Estimated by a model fitted to DFT

compound  symmetry  system  functional  result
zinc-blende InP  F-43m  P on In's site next to interstitial Na  ML-HSE06  binding energy of the complex (neutral defects, positive = bound) 0.42 eV
wurtzite gallium nitride  P63mc  complex of chlorine substituting for nitrogen and iron substituting for gallium  ML-estimated HSE06  binding energy of the complex ((Cl_N-Fe_Ga)^{•} from Cl_N^{••} + Fe_Ga′, positive = bound) 1.66 eV